Surrogate-model predictions

According to ML-HSE06, a complex of F substituting for O and a P atom occupying a Zr site in HfZrO4 (Pc) (an ordered alloy) has a pair binding energy for a Fermi level at the host's own trapped hole's level of 0.14 eV.
At the surrogate HSE06 level, interstitial H next to interstitial vanadium (V, which isn't a vacancy) in monoclinic HfO2 (P21/c) shows an E_bind (positive = bound) for (H_i–vanadium_i)^-1 formed from H_i^-1 + vanadium_i^0 of 0.52 eV.